Estimated by a model fitted to DFT

Formula, Theory, Remark, Work of separation (WoS) [J/m²]
tetragonal W2B(001) deposited on tetragonal YSi2(001), ML-r2SCAN+rVV10, -, 5.57
CsCl-type YAg(100) deposited on orthorhombic ZrSi(010), ML-r2SCAN+rVV10, -, 2.64
P21/c Ba2Bi2O5(100) on Pmc21 AlGaN2(110) [wurtzite (10-10)], ML-r2SCAN+rVV10, -, 0.95
cubic TiW(111) [bcc (111)] deposited on trigonal Pr2O2Se(01-11), ML-r2SCAN+rVV10, this method failed a lab check: work of separation, 1.92
tetragonal Nb4N5(001) deposited on α-V3S(110), ML-r2SCAN+rVV10, -, 2.41
cubic Fe(111) deposited on trigonal CaMg2N2(0001), ML-r2SCAN+rVV10, this method failed a lab check: work of separation, 1.51
rutile-type RuO2(100) deposited on cubic pyrochlore Ca2Ta2O7(110), ML-r2SCAN+rVV10, this method failed a lab check: work of separation, 0.94
rhombohedral Ti2O3(11-20) deposited on hexagonal CdSe(10-10), ML-r2SCAN+rVV10, this method failed a lab check: work of separation, 0.63